Estimates, from a fitted model

For each compound: ML-estimated transverse sound velocity [km/s]; ML-estimated formation enthalpy [eV/atom]
Cu2O4Si (R-3, #148): 3.34 -1.8
ZnN: 3.39 0.10
Al2La3: 2.13 -0.42
Be3Bi2: 1.96 0.12
Ti2.4Hf0.6AlCN: 4.78 -1.2
NdTe4Tl: 1.60 -0.8
Fe4La2MnP2: 2.74 -0.72
MgGe0.1Si0.9O3: 5.2 -3.1
GeNSr: 2.85 -0.69
CrNb4O8: 3.82 -2.6
F2: 1.38 -0.22
Ba0.92Ni4Sb11Sn: 2.38 -0.29
NbP0.05B1.92 (P6/mmm, #191): 5.5 -0.74
CoRb2S2: 1.81 -1.1
KO7SbV2: 2.91 -2.3
Co4GdGe3P9: 3.84 -0.55
Fe0.2Nb0.8 (P6/mmm, #191): 2.73 -0.04
AgFSSi: 1.89 -1.2
Ni5Si: 3.24 -0.32
Br6K2Pd: 1.28 -1.1
Cr1.85Fe0.15O3: 4.43 -2.3
Y3Al4.5Ga0.5O12: 4.84 -3.6
NiMoTi: 3.05 -0.25
O9Pr2Se2Si: 2.76 -2.5